# Estimates from a network trained on simulations (not first-principles results)

Calculations on C$_{10}$H$_{14}$N$_{4}$S$_{2}$ (P2$_{1}$/c, No. 14) with ML-r²SCAN+rVV10 yield a valence-band hole effective mass of 6 m0. Calculations on AcIBrF (R3m) with ML-r²SCAN+rVV10 yield a valence-band hole effective mass of 1.7 m0. Calculations on Cu2Ga2Se7Br8 (C2/c) with ML-r²SCAN+rVV10 yield a valence-band hole effective mass of 6 m0. With ML-r²SCAN+rVV10, we obtain for MgHg$_{2}$Br$_{6}$ (C2/m, No. 12) a valence-band hole effective mass of 1.7 m0. With ML-r²SCAN+U+rVV10, we obtain for potassium hexachlorotungstate(V) (R3m, No. 160) a valence-band hole effective mass of 6 m0. Calculations on FeMo$_{2}$O$_{4}$ (P$\bar{1}$, No. 2) with ML-DFT-r2SCAN yield a valence-band hole effective mass of 4 m0. With ML-r²SCAN+U+rVV10, we obtain for CsTlV$_{2}$F$_{8}$ (R$\bar{3}$, No. 148) a valence-band hole effective mass of 20 m0. Calculations on Zn3AlAs3 (I-4m2) with ML-r²SCAN+rVV10 yield a valence-band hole effective mass of 0.4 m0. With ML-DFT-r2SCAN, we obtain for RaMgF4 (Cmc21) a valence-band hole effective mass of 9 m0. With ML-r²SCAN+rVV10, we obtain for C10H14N2O4Te (P21) a valence-band hole effective mass of 5 m0. With ML-DFT-r2SCAN, we obtain for AgPtAuO$_{4}$ (P$\bar{4}$3n, No. 218) a valence-band hole effective mass of 2.9 m0. With ML-DFT-r2SCAN, we obtain for Fe$_{3}$ScO$_{6}$ (Ia$\bar{3}$, No. 206) a valence-band hole effective mass of 3.2 m0.